formula & space group & theory & result \\
\hline
Ni$_{5}$GeSe$_{2}$ & I4/mmm & ML-r2SCAN+rVV10 & longitudinal sound velocity 3.9 km s⁻¹ \\
Mn3TiMo4 & P4/mmm & ML-r²SCAN & universal anisotropy index (5G_V/G$_{R}$ + K$_{V}$/K$_{R}$ − 6) 0.4 \\
Ni$_{3}$(PO$_{4}$)$_{2}$ & Cmce & ML-r2SCAN+U & ferromagnetic stabilization energy relative to the lowest competing magnetic order -3 meV per magnetic atom \\
Tl$_{5}$ICl$_{4}$ & R-3m & ML-r2SCAN+rVV10 & VB1–VB2 splitting 0.43 eV \\